Surrogate-model predictions for real and hypothetical materials.

Within ML-r2SCAN, Ta3VRu4 (space group Pmmm) is found to have a formation enthalpy of -0.36 eV per atom.